Pt₂Y₂La₂O in I4/mmm was studied in ML-r²SCAN, where its stiffness matrix element C11 equals 138 GPa.
Ga₆RhLa in P4/mmm was studied in ML-r²SCAN, where its stiffness matrix element C11 equals 146 GPa.
Within ML-r²SCAN, NdInZn in P-62m is found to have a stiffness matrix element C11 of 112 GPa.
Within ML-r²SCAN+rVV10, C₁₀H₁₂CrNO₇P in P1̄ is found to have a stiffness matrix element C11 of 24 GPa.
Within ML-r²SCAN, NbSc₅Se₄ in I4/m is found to have a stiffness matrix element C11 of 143 GPa.
Within ML-r²SCAN+rVV10, Ba3(PO4)2 in Pbam is found to have a stiffness matrix element C11 of 119 GPa.
C₁₀H₆Ca₂P₄ in C2/c was studied in ML-r²SCAN+rVV10, where its stiffness matrix element C11 equals 69 GPa.
Within ML-r²SCAN, Y₅In₄Ba₄ in I4/m is found to have a stiffness matrix element C11 of 48 GPa.